Learned estimates of DFT results for materials that may not exist (not first-principles results)

ML-DFT (r2SCAN) run on In3TaO7 in No. 1 finished: effective mass of electrons = 0.31 m0
ML-r2SCAN+U run on Bi2FeScO6 in Pc finished: effective mass of electrons = 5.7 m0
ML-r2SCAN+rVV10 run on BaMg2MnO4 in No. 63 finished: effective mass of electrons = 0.75 m0
ML-DFT (r2SCAN) run on Ca(AsF6)2 in No. 122 finished: effective mass of electrons = 0.94 m0
ML-DFT (r2SCAN) run on Y4GaN5 in No. 14 finished: effective mass of electrons = 0.50 m0
ML-r2SCAN, without spin-orbit coupling, over all directions run on Ac2HPO2 in No. 148 finished: effective mass of electrons = 0.77 m0
ML-r2SCAN+U run on RaTb2NiO5 in Immm finished: effective mass of electrons = 0.77 m0
ML-r2SCAN+rVV10 run on K2CeBiTe4 in No. 11 finished: effective mass of electrons = 1.10 m0
ML-DFT (r2SCAN) run on Cs2NbOF5 in No. 1 finished: effective mass of electrons = 31 m0
ML-DFT (r2SCAN) run on Na2CdAlF7 in No. 74 finished: effective mass of electrons = 0.62 m0
ML-DFT (r2SCAN) run on RaTiTeO6 in P-31c finished: effective mass of electrons = 1.03 m0
ML-r2SCAN+U+rVV10 run on CrV5O15 in No. 7 finished: effective mass of electrons = 4.7 m0
ML-r2SCAN+rVV10 run on BaIn2P2 in No. 11 finished: effective mass of electrons = 0.30 m0
ML-r2SCAN+rVV10 run on Sr4Sb6O19 in No. 197 finished: effective mass of electrons = 0.38 m0
ML-DFT (r2SCAN) run on CaAlPO in No. 26 finished: effective mass of electrons = 0.46 m0
ML-r2SCAN+rVV10 run on K3PaSe8 in No. 121 finished: effective mass of electrons = 10.3 m0
ML-r2SCAN, over all directions run on Bi2GeTe4 in No. 166 finished: effective mass of electrons = 0.186 m0
ML-DFT (r2SCAN) run on BaTlRhF6 in No. 102 finished: effective mass of electrons = 3.8 m0
ML-r2SCAN+rVV10 run on P2O7 in No. 2 finished: effective mass of electrons = 7.2 m0
ML-r2SCAN+rVV10 run on K5NpPa3Tl15S20 in R-3 finished: effective mass of electrons = 15.0 m0
ML-r2SCAN+rVV10 run on C6H2NO2F5 in No. 4 finished: effective mass of electrons = 7.3 m0
ML-DFT (r2SCAN) run on Fr4Cs6C5S15 in No. 62 finished: effective mass of electrons = 2.55 m0
ML-r2SCAN+rVV10 run on C12H9CaCl2Br3 in No. 2 finished: effective mass of electrons = 3.7 m0
ML-DFT (r2SCAN) run on NdMnSbO in P4/nmm finished: effective mass of electrons = 3.0 m0